Estimates for ideal, clean interfaces

surrogate r2SCAN+rVV10 run on TiN (001)/Sr-terminated orthorhombic perovskite-type SrZrO₃ (010) interface (remark: this method failed a lab check: a work of adhesion's change between two substrates) finished: work of separation = 1.1 J/m²
surrogate r2SCAN+rVV10 run on I4/m Ti5Se4(100) on P212121 ZnO2H2(001) (remark: this method failed a lab check: work of separation) finished: work of separation = 0.89 J/m²
surrogate r2SCAN+rVV10 run on V₃B₄ (001) (Immm) grown on ScPO₄ (110) (I4₁/amd) (remark: this method failed a lab check: work of separation) finished: work of separation = 1.48 J/m²
surrogate r2SCAN+rVV10 run on YbSi₂ (10-11) (P6/mmm) grown on NiAl (111) (Pm-3m) finished: work of separation = 3.05 J/m²
surrogate r2SCAN+rVV10 run on Ag₃Sn (001) (Pmmn) grown on CaMg₂Bi₂ (10-11) (P-3m1) (remark: this method failed a lab check: work of separation) finished: work of separation = 0.75 J/m²
surrogate r2SCAN+rVV10 run on P4/mmm NbRu(101) on Fd-3m Pd13Te3(100) finished: work of separation = 3.83 J/m²
surrogate r2SCAN+rVV10 run on I41/amd TaBO4(110) on Fd-3m Ge(111) finished: work of separation = 0.64 J/m²
surrogate r2SCAN+rVV10 run on Ir₃Si (001) (I4/mcm) grown on Ru₇B₃ (10-10) (P6₃mc) finished: work of separation = 4.65 J/m²
surrogate r2SCAN+rVV10 run on Ba₃W₂O₉ (01-12) (R-3c) grown on TiNiSn (110) (F-43m) finished: work of separation = 1.23 J/m²
surrogate r2SCAN+rVV10 run on HfN (100) (Fm-3m) grown on BiF₃ (010) (Pnma) (remark: this method failed a lab check: work of separation) finished: work of separation = 2.46 J/m²
surrogate r2SCAN+rVV10 run on GaAs (111)B (F-43m) grown on BaS₃ (100) (P-42₁m) finished: work of separation = 1.26 J/m²
surrogate r2SCAN+rVV10 run on Li (110)/FeSi-type CoSi (110) interface (remark: this method has passed no lab check, and failed one on pairs that react) finished: work of separation = 2.25 J/m²